According to ML-r2SCAN, a neutral missing gold atom (V(Au)) in intermetallic AuPd [R3̄m] (Au-rich) has an E_form of 0.99 eV.

According to ML-r2SCAN+rVV10, a neutral Te vacancy in NaMg3InTe5 [P213] (Te-rich) has an E_form of 2.35 eV.

At the ML-r2SCAN level, a neutral Ge vacancy in La3Ru2Ge3 [C2/m] (Ge-rich) shows an E_form of 2.29 eV.

At the ML-HSE06 level, a neutral Te vacancy in CuTe3 [Im-3m] (Te-rich) shows an E_form of 0.56 eV.